Estimated by a model fitted to DFT

Task: estimate the ML-predicted r2SCAN+rVV10 result for LaTe (100) on a Ti₂GaN (101̄1) substrate.
Answer: work of interfacial separation 1.42 J/m^2

Q: What does ML-predicted r2SCAN+rVV10 give for Cs₂O (101̄4) on a Ba₂CaWO₆ (110) substrate?
A: The work of interfacial separation is 1.62 J/m^2.

Q: What does ML-predicted r2SCAN+rVV10 give for Pm-3m LaZn(110) on Cmcm VB(010)?
A: The work of interfacial separation is 3.26 J/m^2.

Q: What does ML-predicted r2SCAN+rVV10 give for NiSi₂ (110) on a SrH₂ (100) substrate (remark: this method failed a lab check: work of separation)?
A: The work of interfacial separation is 1.12 J/m^2.

Task: estimate the ML-predicted r2SCAN+rVV10 result for Im-3m Li(100) on Fm-3m Ba2MgWO6(100) (remark: this method failed a lab check: work of separation).
Answer: work of interfacial separation 1.49 J/m^2

Q: What does ML-predicted r2SCAN+rVV10 give for I4/mcm CuAl2(101) on P63/mmc Ti2AlN(0001)?
A: The work of interfacial separation is 3.93 J/m^2.

Q: What does ML-predicted r2SCAN+rVV10 give for InTe (100) on a ZnAl₂S₄ (100) substrate (remark: this method failed a lab check: work of separation)?
A: The work of interfacial separation is 0.27 J/m^2.

Q: What does ML-predicted r2SCAN+rVV10 give for Pm-3m FeCo(110) on Pnma BaCO3(001) (remark: this method failed a lab check: work of separation)?
A: The work of interfacial separation is 0.4 J/m^2.

Task: estimate the ML-predicted r2SCAN+rVV10 result for ZrB₂ (101̄1) on a Nb₄AlC₃ (0001) substrate.
Answer: work of interfacial separation 4.24 J/m^2

Task: estimate the ML-predicted r2SCAN+rVV10 result for RuAl (100) on a FeAl₃Si₂ (110) substrate.
Answer: work of interfacial separation 5.47 J/m^2

Q: What does ML-predicted r2SCAN+rVV10 give for Fm-3m Cu(110) on R-3m Bi4Te3(10-11) (remark: this method failed a lab check: work of separation)?
A: The work of interfacial separation is 1.74 J/m^2.

Q: What does ML-predicted r2SCAN+rVV10 give for PrBr₃ (101̄0) on a RbPrSe₂ (101̄1) substrate?
A: The work of interfacial separation is 0.33 J/m^2.

Task: estimate the ML-predicted r2SCAN+rVV10 result for Pnma PtSi(101) on Fddd TiGe2(111).
Answer: work of interfacial separation 2.14 J/m^2

Task: estimate the ML-predicted r2SCAN+rVV10 result for cubic TaN (100) on an InS (010) substrate (remark: this method failed a lab check: work of separation).
Answer: work of interfacial separation 1.74 J/m^2

Task: estimate the ML-predicted r2SCAN+rVV10 result for Nb₅Se₄ (100) on a TiSi₂ (010) (Cmcm) substrate.
Answer: work of interfacial separation 1.25 J/m^2

Q: What does ML-predicted r2SCAN+rVV10 give for Pt₂Ge₃ (201) on a PtAl (100) substrate?
A: The work of interfacial separation is 2.26 J/m^2.

Task: estimate the ML-predicted r2SCAN+rVV10 result for PtP₂ (100) on a BaZrO₃ (100) substrate.
Answer: work of interfacial separation 1.23 J/m^2

Q: What does ML-predicted r2SCAN+rVV10 give for P213 CoSi(110) on Pm-3m RuAl(110)?
A: The work of interfacial separation is 4.45 J/m^2.

Q: What does ML-predicted r2SCAN+rVV10 give for MgCl₂ (0001) on a CaCrO₄ (100) substrate?
A: The work of interfacial separation is 0.24 J/m^2.

Q: What does ML-predicted r2SCAN+rVV10 give for P6/mmm NbAu2(10-11) on Fd-3m LuIr2(100)?
A: The work of interfacial separation is 3.66 J/m^2.

Q: What does ML-predicted r2SCAN+rVV10 give for P63/mmc Os(0001) on R-3c GaF3(0001) (remark: this method failed a lab check: work of separation)?
A: The work of interfacial separation is 1.83 J/m^2.

Q: What does ML-predicted r2SCAN+rVV10 give for Sr (0001) on an InTe (100) substrate?
A: The work of interfacial separation is 1.49 J/m^2.

Q: What does ML-predicted r2SCAN+rVV10 give for Fm-3m La(111) on P42/mnm TaO2(100)?
A: The work of interfacial separation is 1.97 J/m^2.

Q: What does ML-predicted r2SCAN+rVV10 give for P42/mnm CrO2(100) on F-43m ZnTe(100) (remark: this method failed a lab check: work of separation)?
A: The work of interfacial separation is 0.9 J/m^2.

Q: What does ML-predicted r2SCAN+rVV10 give for HfTe₂ (0001) on a MnTiO₃ (0001) substrate (remark: this method failed a lab check: work of separation)?
A: The work of interfacial separation is 0.5 J/m^2.

Task: estimate the ML-predicted r2SCAN+rVV10 result for Ni (111)/scheelite-type CaMoO₄ (001) (remark: this method failed a lab check: a work of adhesion's change between two substrates).
Answer: work of separation (WoS) 1.02 J/m^2

Task: estimate the ML-predicted r2SCAN+rVV10 result for SrTl (110) on a rhombohedral MoS₂ (0001) substrate (remark: this method failed a lab check: work of separation).
Answer: work of interfacial separation 0.93 J/m^2

Task: estimate the ML-predicted r2SCAN+rVV10 result for CoGe (001) on a Co₂AlSi₂ (011̄1) substrate.
Answer: work of interfacial separation 4.24 J/m^2

Q: What does ML-predicted r2SCAN+rVV10 give for GdScO₃ (100) on an ε-GaSe (0001) substrate?
A: The work of interfacial separation is 0.35 J/m^2.

Task: estimate the ML-predicted r2SCAN+rVV10 result for TbTe (100) on an AgGaSe₂ (101) substrate (remark: this method failed a lab check: work of separation).
Answer: work of interfacial separation 0.95 J/m^2

Q: What does ML-predicted r2SCAN+rVV10 give for ErAs (100) on an OsP₂ (101) substrate (remark: this method failed a lab check: work of separation)?
A: The work of interfacial separation is 2.03 J/m^2.

Q: What does ML-predicted r2SCAN+rVV10 give for Y₂C (101̄4) on an AuZn (110) substrate?
A: The work of interfacial separation is 2.5 J/m^2.